These calculated values have been blurred a little, so none is exact

polar orthorhombic HfO2, Sc_Hf substitution paired with an Y_Hf substitution
functional: approximate HSE06
remark: the host may rearrange around Sc_Hf–Y_Hf(0)
association energy for Sc_Hf(0) + Y_Hf(0) → Sc_Hf–Y_Hf(0): 0.51 eV